Machine-learning estimates, not calculations

According to estimated hybrid DFT (HSE06), a substitutional P impurity adjacent to a substitutional W impurity (P_Si–W_Si) in diamond cubic silicon [Fd-3m] has a binding energy of the complex (energy cost of separating the pair) for neutral defects of 0.7 eV.
At the ML-estimated hybrid DFT (HSE06) level, a substitutional Na impurity at the Hf site adjacent to a substitutional Ti impurity at the Hf site (Na_Hf–Ti_Hf) in m-hafnium oxide shows a binding energy of the complex (energy cost of separating the pair) for neutral defects of 0.48 eV.
According to ML-hybrid DFT (HSE06), a substitutional Y impurity at the In site adjacent to F in an interstitial position (Y_In–F_i) in bixbyite indium oxide [Ia-3] has a binding energy of the complex (energy cost of separating the pair) for (Y_In–F_i)[−] formed from Y_In[0] + F_i[−] of 0.5 eV.
According to surrogate DFT (r2SCAN), S migration by the vacancy mechanism in AlN [P63mc] (wurtzite, on N's site, paired with a vacancy of N, charge +4) has a migration barrier of 2.79 eV.
At the ML-predicted hybrid DFT (HSE06) level, a substitutional Ge impurity at the Ga site adjacent to a substitutional Te impurity at the N site (Ge_Ga–Te_N) in wurtzite gallium nitride shows a binding energy of the complex (energy cost of separating the pair) for neutral defects of -0.57 eV.
According to ML-predicted hybrid DFT (HSE06), a substitutional Sb impurity at the Si site adjacent to N in an interstitial position (Sb_Si–N_i) in 4H-silicon carbide has a binding energy of the complex (energy cost of separating the pair) for Fermi energy at mid-gap of 0.01 eV.
According to ML-estimated hybrid DFT (HSE06), a substitutional Hf impurity at the Si site adjacent to a substitutional Sr impurity at the Si site (Hf_Si–Sr_Si) in alpha-quartz silica has a binding energy of the complex (energy cost of separating the pair) for (Hf_Si–Sr_Si)[0] formed from Hf_Si[0] + Sr_Si[0] of 1.16 eV.
According to surrogate hybrid DFT (HSE06), a substitutional Zn impurity at the Al site adjacent to Fe in an interstitial position (Zn_Al–Fe_i) in α-alumina [R-3c] has a binding energy of the complex (energy cost of separating the pair) for Fermi energy at mid-gap of 0.73 eV.
According to ML-estimated hybrid DFT (HSE06), a substitutional Sb impurity at the Zr site adjacent to a substitutional W impurity at the Hf site (Sb_Zr–W_Hf) in ordered Hf0.5Zr0.5O2 [Pc] (ordered alloy phase) has a binding energy of the complex (energy cost of separating the pair) for neutral defects of 0.26 eV.
According to ML-predicted hybrid DFT (HSE06), a substitutional Ni impurity at the In site adjacent to a substitutional O impurity at the As site (Ni_In–O_As) in CuAu-I ordered In0.5Ga0.5As [P-4m2] (ordered alloy phase) has a binding energy of the complex (energy cost of separating the pair) for Fermi energy at mid-gap of 0.54 eV.
According to estimated DFT (r2SCAN), Nb_i diffusion in diamond-cubic carbon (1- charge state) has a migration barrier of 3.93 eV.
According to ML-predicted DFT (r2SCAN), Cr_i diffusion in zincblende boron nitride (neutral charge state) has a migration barrier of 2.2 eV.
According to ML-hybrid DFT (HSE06), a substitutional Nb impurity at the Zr site adjacent to a substitutional Sn impurity at the Zr site (Nb_Zr–Sn_Zr) in monoclinic zirconia [P2_1/c] has a binding energy of the complex (energy cost of separating the pair) for (Nb_Zr–Sn_Zr)[−] formed from Nb_Zr[0] + Sn_Zr[−] of 0.3 eV.
At the estimated hybrid DFT (HSE06) level, a Ga-site vacancy adjacent to an O interstitial (V_Ga–O_i) in monoclinic gallium oxide shows a binding energy of the complex (energy cost of separating the pair) for (V_Ga–O_i)[+] formed from V_Ga[+] + O_i[0] of 2.24 eV.